1. Ba6Ti2Nb10Ge8O51 (space group P1): ML-r²SCAN ΔHf -2.7 eV per atom
2. orthorhombic BaTiO₃(100) with a ScPd₃(100) overlayer: ML-r2SCAN+rVV10 with HSE06 band edges (remark: this method failed a lab check) Schottky barrier Φn 0.2 eV
3. As₃CsO₈ (space group C2/c): ML-r²SCAN ion-clamped dielectric constant 3.0
4. B₃C₂Li₂N (space group Cmcm), neutral vacant N site, N-rich growth conditions: ML-r²SCAN formation energy E_f 6.1 eV
5. ordered Cd₀.₅Zn₀.₅Se (space group I4̄2d), neutral vacant Zn site, Zn-rich growth conditions: ML-r2SCAN+rVV10 formation energy E_f 3.8 eV
6. ZnAlGa2As3Te (space group Pc): ML-r2SCAN+rVV10 predicted VBM–CBM gap 1.3 eV
7. O₈Ti₃W₂Y₃ (space group P2₁/m): ML-r2SCAN+U electron effective mass 1.5 m0
8. CrIn₅Ir₃Rh₃ (space group P1̄): ML-r²SCAN predicted VBM–CBM gap 0.0 eV